Estimated by a model fitted to DFT

{"formula": "ScPt(110)/Zr₃Te(110) interface", "xc": "ML-predicted r2SCAN+rVV10", "work of separation [J/m²]": 3.01}
{"formula": "HfSi(001)/TmIn₃(100) interface", "xc": "ML-predicted r2SCAN+rVV10", "work of separation [J/m²]": 2.15}